Estimated by a model fitted to DFT

- θ-alumina, arsenic–hydrogen complex (As_Al–H_i): surrogate HSE06 association energy (energy cost of separating the pair) for (As_Al-H_i)^- from As_Al^0 + H_i^- 0.8 eV
- diamond cubic Si [Fd-3m], Pd on Si's site next to interstitial Cu: surrogate HSE06 association energy (energy cost of separating the pair) for (Pd_Si-Cu_i)^- from Pd_Si^- + Cu_i^0 1.05 eV